Output of a DFT surrogate for possibly hypothetical materials (not first-principles results):

With ML-r²SCAN, we obtain for CuAs₂O₄ [P2] a predicted energy band gap of 1.47 eV. With ML-r²SCAN+rVV10, we obtain for Nb(110) on VC(110) (rock salt structure) (remark: this method failed a lab check) a W_sep of 5.51 J m⁻². With an ML model of the study of adsorption in HSE06 (starting from r²SCAN's structures), we obtain for the (0001) surface of TiTa3Mn8 [P3m1] an energy of chlorine adsorption with the Heyd–Scuseria–Ernzerhof (HSE06) functional of -2.37 eV. Calculations on the (10-17) surface of NaY3Se4 [R-3m] with ML-r²SCAN yield a workfunction of 2.79 eV. Calculations on La₂Mg₃Pd₂ [C2/m] with ML-r²SCAN yield a modulus of elasticity in shear of 22.9 GPa. Calculations on amorphous B2O3 on 3C-SiC with ML-r²SCAN with hybrid band edges (remark: a learned potential made the glass; this method failed a lab check) yield a conduction band discontinuity (barrier for electrons) of 4.24 eV. Calculations on the (011̄2) facet of Ba₂La₂CdTe₂O₁₂ [R3̄] (from the bulk band edges) with ML-r²SCAN yield a valence band maximum below the vacuum level of 5.42 eV. Calculations on the (010) surface of AgZnF3 [Cmcm] with ML-r²SCAN yield a valence band maximum below the vacuum level of 5.91 eV. Calculations on RhMg4Zn2 [P42/mnm] with ML-r²SCAN yield a bulk modulus B of 67 GPa. Calculations on BaZr₄N₆ [P1] with ML-HSE06 with spin-orbit coupling where it matters, over all directions yield an electron band mass of 1.01 m₀. Calculations on the (001) facet of NaCoMn₂O₆ [Cmcm] with ML-r²SCAN+U yield a valence band maximum below the vacuum level of 4.40 eV. With ML-r²SCAN, we obtain for Ti3Rh5 on ZnTe(110) a γ_int of 0.99 J m⁻². Calculations on a film of KYS₂(101̄4) [R3̄m] on CaTiO₃(001) [Pnma] with ML-r²SCAN+rVV10 with HSE06 band edges yield a VBO (KYS₂ relative to CaTiO₃) of 1.97 eV. With ML-r²SCAN, we obtain for Mn3N2 [R-3c] a predicted energy band gap of 0.00 eV. Calculations on Ca3Ag2S4 [R-3m] with ML-DD-r²SCANH with spin-orbit coupling yield a predicted energy band gap of 3.33 eV. Calculations on LuAs₂O₇ [P2₁] with ML-r²SCAN+U yield a bulk modulus B of 43.1 GPa.